Machine-learning estimates, not calculations

Calculations on YRh₂(110) covered by TbMg(110) with ML-predicted r²SCAN+rVV10 yield a work of separation W_sep of 3.29 J/m².
With ML-predicted r²SCAN+rVV10, we obtain for MoGe₂(001) covered by ErSb(100) a work of separation W_sep of 1.84 J/m².